## Ge/Si1−xGex (x = 0.125) on GaAs(110)
ML-HSE06+SOC results
remark: this method failed a lab check
barrier height for holes going from the first layer to the second layer: 0.53 eV

## GaAs/AlxGa1−xN (x = 0.5625) on GaN(10−10)
ML-HSE06+SOC results
remark: this method failed a lab check
barrier height for holes going from the first layer to the second layer: 1.33 eV

## AlxGa1−xAs (x = 0.3125)/InxAl1−xAs (x = 0.875) on GaAs(001)
ML-HSE06+SOC results
remark: this method failed a lab check
barrier height for holes going from the first layer to the second layer: -0.40 eV

## Ge/MgS1−xSex (x = 0.1875) on Ge(110)
ML-HSE06+SOC results
remark: this method failed a lab check
barrier height for holes going from the first layer to the second layer: 2.54 eV

## In0.8125Ga0.1875As0.375P0.625/InAs1−xPx (x = 0.5) on InP(001)
ML-HSE06+SOC results
remark: this method failed a lab check
barrier height for holes going from the first layer to the second layer: -0.11 eV

## In0.125Al0.0625Ga0.8125As0.75Sb0.25/GaAs1−xPx (x = 0.125) on GaAs(001)
ML-HSE06+SOC results
remark: this method failed a lab check
barrier height for holes going from the first layer to the second layer: 0.45 eV

## Hg0.125Zn0.8125Mg0.0625Se/Al0.125Ga0.875As0.8125Sb0.1875 on GaAs(001)
ML-HSE06+SOC results
remark: this method failed a lab check
barrier height for holes going from the first layer to the second layer: -0.99 eV

## In0.6875Ga0.3125As0.8125P0.1875/In0.1875Al0.3125Ga0.5As0.8125Sb0.1875 on In0.25Ga0.75Sb(001)
ML-HSE06+SOC results
remark: this method failed a lab check
barrier height for holes going from the first layer to the second layer: -0.13 eV